Fm-3m Al(111) on P3221 SiO2(10-10) by ML-r2SCAN+rVV10 with HSE06 band edges (remark: this method failed a lab check) => electron injection barrier 3.09 eV
orthorhombic CaY₉ScP₂Ru (space group No. 38) by ML-r²SCAN => predicted band gap 0.00 eV
monoclinic TeHf₆Mo₁₁O₄₈ (space group No. 8) by ML-r2SCAN+rVV10 => predicted band gap 3.39 eV
GaAsSb (50% Sb)/GaAsSb (12.5% Sb) interface (substrate: InP(110)) by ML-HSE06+SOC (remark: this method failed a lab check) => hole barrier from the first layer into the second layer 0.15 eV
monoclinic MnAl₃In₆Ge₅ (space group No. 8) by ML-r²SCAN => predicted band gap 0.00 eV
Cs2TeSe4 (space group C2/m) by ML-r2SCAN+rVV10 => predicted band gap 1.16 eV
Hf2Pd12P7 (space group P-6), Hf and Pd on each other's sites, charge: 0 by ML-r²SCAN => swap energy ΔE_swap for two nearby atoms 1.10 eV
(121) triclinic tetrasodium orthosilicate surface (space group No. 2), from the bulk band edges by ML-HSE06 => ionization potential (IP) 5.39 eV
AlF4 (space group I4/mmm), (001) surface by ML-r2SCAN+rVV10 => ionization potential (IP) 10.24 eV
amorphous Ta₀.₅₈Hf₀.₂₃Ge₀.₁₉O₂.₂₉ by ML-r2SCAN+rVV10 (remark: a learned potential made the glass) => Young's modulus of elasticity 93 GPa
BiLa/a-ZrO₂ stack by ML-r²SCAN (remark: a learned potential made the glass; this method failed a lab check) => EWF 3.55 eV
HfW₂/AlGaN₂ (0001̄) interface by ML-r²SCAN => energy per unit interface area -0.44 J m-2
monoclinic Mn₂GaBe (space group No. 10) by ML-r²SCAN => resistivity ρ at 300 K 36.0 uOhm cm
triclinic LuB₂₄Al₇N₃₂ (space group No. 1) by ML-r2SCANh => formation enthalpy -1.34 eV/atom
Na3Al3Sn2GeP6 (space group C2/c), (100) surface, from the bulk band edges by ML-r2SCAN+rVV10 => ionization potential (IP) 3.18 eV
a-Sr₀.₈Zr₀.₂O₁.₂/GaAs stack by ML-r2SCAN with hybrid band edges (remark: a learned potential made the glass; this method failed a lab check) => electron tunneling barrier 1.46 eV